Approximate values from a learned model:

ML-r²SCAN predicts that the (110) facet of cubic CaMgAgIn (F4̄3m) has a surface energy γ of 0.67 J m⁻².